Properties predicted by machine learning for known or invented materials (not calculations):

Compound, Symmetry, Theory, Bulk modulus K [GPa]
LiTi2N3, Immm, ML-PBEsol, 223